Predictions of a model fitted to DFT for materials that may not exist.

| formula | space group | functional | static dielectric constant |
|---|---|---|---|
| Ca3IrO6 | R-3 | ML-r²SCAN+U, with HSE06's ε∞ | 12 |
| AgC2LuO6 | C2/c | ML-r²SCAN | 9 |